## In₃AlN₄ (Cm), nitrogen vacancy (VN)
ML-r2SCAN with HSE06 band edges results
remark: further charges may be stable
(+/0) thermodynamic transition level above the valence band edge: 1.36 eV

## BaMo₄O₈(PO₄)₂ (I-42m), molybdenum-site rhenium (ReMo)
ML-HSE06 results
remark: further charges may be stable
(+/0) thermodynamic transition level above the valence band edge: 1.03 eV